Within ML-HSE06 with spin-orbit coupling where it matters, Be6Mg4Ge3Si7N20 in #7 is found to have a conduction-band effective mass of 0.4 m_0. Within ML-r2SCAN, the calcium scandium oxide CaSc2O4 in #4 is found to have a conduction-band effective mass of 1.3 m_0. SnTiF6 in Pa-3 was studied in ML-r2SCAN+U, where its conduction-band effective mass equals 14 m_0. the cobalt zirconium oxide Co3ZrO5 in #186 was studied in ML-r2SCAN+U, where its conduction-band effective mass equals 3 m_0. BiMg2VO6 in R3 was studied in ML-r2SCAN, where its conduction-band effective mass equals 4 m_0. Ba2CaBi2 intermetallic in #72 was studied in ML-r2SCAN+rVV10, where its conduction-band effective mass equals 0.4 m_0. Li2CaCeCl8 in P-1 was studied in ML-r2SCAN+rVV10, where its conduction-band effective mass equals 48 m_0. Within ML-r2SCAN+rVV10, Mg3ZnTeSe3 in P3m1 is found to have a conduction-band effective mass of 0.20 m_0. Within ML-r2SCAN, Bi4TeS5 in #11 is found to have a conduction-band effective mass of 0.3 m_0. the titanium tin oxide Ti5Sn5O14 in #1 was studied in ML-r2SCAN+U, where its conduction-band effective mass equals 3 m_0. TiIrGeO6 in #102 was studied in ML-r2SCAN+U, where its conduction-band effective mass equals 4 m_0. Within ML-r2SCAN, the yttrium hafnium oxide Y2HfO5 in #62 is found to have a conduction-band effective mass of 0.8 m_0.